ML-r2SCAN meta-GGA predicts that a-Co86Si14 (remark: a learned potential made the glass; the modulus is about 15% above a fully relaxed glass's) has a Young's modulus of 165 GPa.
ML-r²SCAN+rVV10 gives amorphous Sb42As10Te48 (remark: a learned potential made the glass) a Young's modulus of 22.1 GPa.
ML-r²SCAN+rVV10 predicts that non-crystalline P89H11 (ρ = 2.425 g/cm³) (remark: a learned potential made the glass) has a Young's modulus of 77 GPa.
ML-r²SCAN+rVV10 predicts that amorphous Si76Ba18K6 oxide (remark: a learned potential made the glass) has a Young's modulus of 52.9 GPa.